ML-DFT (r2SCAN) predicts that Ca9La6TiAl12P3 (P3m1, trigonal) has a 11 component of the elastic stiffness tensor in Voigt notation of 94 GPa.
ML-r2SCAN+rVV10 predicts that Fr2SnBr6 (Fm-3m, cubic) has a 11 component of the elastic stiffness tensor in Voigt notation of 22 GPa.
ML-DFT (r2SCAN) gives Gd3SbO7 (C222_1, orthorhombic) a 11 component of the elastic stiffness tensor in Voigt notation of 247 GPa.
ML-DFT (r2SCAN) gives HoCoSi (P4/nmm, tetragonal) a 11 component of the elastic stiffness tensor in Voigt notation of 212 GPa.
ML-DFT (r2SCAN) gives Sr2CaGa2 (R-3m, rhombohedral) a 11 component of the elastic stiffness tensor in Voigt notation of 49 GPa.
ML-r2SCAN+rVV10 gives SrNiPaS3 (Cmcm) a 11 component of the elastic stiffness tensor in Voigt notation of 143 GPa.
ML-DFT (r2SCAN) gives NaLuW2O8 (I-4) a 11 component of the elastic stiffness tensor in Voigt notation of 186 GPa.
ML-DFT (r2SCAN) gives Y2Au3Si (Pmm2, orthorhombic) a 11 component of the elastic stiffness tensor in Voigt notation of 157 GPa.
ML-DFT (r2SCAN) predicts that EuHCl (P4/nmm) has a 11 component of the elastic stiffness tensor in Voigt notation of 88 GPa.
ML-DFT (r2SCAN) gives InMo6S8 (P-1, triclinic) a 11 component of the elastic stiffness tensor in Voigt notation of 82 GPa.
ML-DFT (r2SCAN) predicts that SeLi3Zn8 (R3m, rhombohedral) has a 11 component of the elastic stiffness tensor in Voigt notation of 108 GPa.
ML-DFT (r2SCAN) gives Zr5Nb (Cmmm, orthorhombic) a 11 component of the elastic stiffness tensor in Voigt notation of 129 GPa.
ML-DFT (r2SCAN) predicts that CaSO4 (I41/a) has a 11 component of the elastic stiffness tensor in Voigt notation of 173 GPa.
ML-DFT (r2SCAN) predicts that BaSrLi9La3Ga4 (Pmn2_1, orthorhombic) has a 11 component of the elastic stiffness tensor in Voigt notation of 50 GPa.
ML-DFT (r2SCAN) gives Sr4La2Cd2Ag2Ge3 (R3, rhombohedral) a 11 component of the elastic stiffness tensor in Voigt notation of 77 GPa.
ML-DFT (r2SCAN) predicts that Sc2TiFeRu2W2 (P2) has a 11 component of the elastic stiffness tensor in Voigt notation of 310 GPa.
ML-r2SCAN+U gives CaCrTi(PO4)3 (R3c, rhombohedral) a 11 component of the elastic stiffness tensor in Voigt notation of 230 GPa.
ML-r2SCAN+U gives Ba4TiO6 (Pnma) a 11 component of the elastic stiffness tensor in Voigt notation of 110 GPa.
ML-DFT (r2SCAN) gives V3Ga8Ir20Ru6Rh2 (C2/m, monoclinic) a 11 component of the elastic stiffness tensor in Voigt notation of 511 GPa.
ML-DFT (r2SCAN) gives BaSi (Cmcm) a 11 component of the elastic stiffness tensor in Voigt notation of 71 GPa.
ML-DFT (r2SCAN) gives GaCo2Re2B (P6_3/mmc, hexagonal) a 11 component of the elastic stiffness tensor in Voigt notation of 443 GPa.
ML-DFT (r2SCAN) gives CsK2RbZrPo4 (P3m1, trigonal) a 11 component of the elastic stiffness tensor in Voigt notation of 21 GPa.
ML-r2SCAN+U gives Zr3Ti4FeBi2O15 (P1, triclinic) a 11 component of the elastic stiffness tensor in Voigt notation of 218 GPa.
ML-DFT (r2SCAN) predicts that Tl4Cu5Sc9S18 (P31m, trigonal) has a 11 component of the elastic stiffness tensor in Voigt notation of 114 GPa.
ML-DFT (r2SCAN) gives Sc3ClTi2 (P4/mmm) a 11 component of the elastic stiffness tensor in Voigt notation of 116 GPa.
ML-DFT (r2SCAN) gives Ni3ZnGa2 (P-6m2) a 11 component of the elastic stiffness tensor in Voigt notation of 261 GPa.
ML-DFT (r2SCAN) predicts that Cu2RuO5 (P-1, triclinic) has a 11 component of the elastic stiffness tensor in Voigt notation of 180 GPa.
ML-DFT (r2SCAN) predicts that Ti2Ga3 (P4/nmm, tetragonal) has a 11 component of the elastic stiffness tensor in Voigt notation of 211 GPa.
ML-DFT (r2SCAN) gives C4VSr5 (C2/m, monoclinic) a 11 component of the elastic stiffness tensor in Voigt notation of 85 GPa.
ML-DFT (r2SCAN) gives Ti4Si3Sb5 (P-4m2) a 11 component of the elastic stiffness tensor in Voigt notation of 226 GPa.
ML-r2SCAN+rVV10 predicts that La35Ti2Te3Se7I28 (P-4, tetragonal) has a 11 component of the elastic stiffness tensor in Voigt notation of 68 GPa.
ML-r2SCAN+rVV10 gives Rb2Hg2PdCl8 (Pnnm, orthorhombic) a 11 component of the elastic stiffness tensor in Voigt notation of 29 GPa.